Estimates, from a fitted model

# ML-estimated thermal conductivity [W/(m K)]; ML-estimated polycrystalline bulk modulus [gigapascals]; ML-estimated atomic volume Ω [Å³]; ML-estimated enthalpy of formation [eV atom⁻¹]
Be2Ni4C3: 20.6, 202, 8.59, -0.04
DyAs5: 2.13, 61, 22.5, -0.54
Bi5S7: 0.91, 36.8, 25.2, -0.29
PrPd3Se4: 5.1, 94, 20.8, -0.9
lanthanum digermanide: 13.7, 71, 23.4, -0.71
RuSbZr: 9.3, 148, 19.63, -0.72
SrSiS3 (#194): 1.15, 37.4, 23.8, -1.6
trisulfur dichloride: 1.55, 8.3, 26.7, -0.19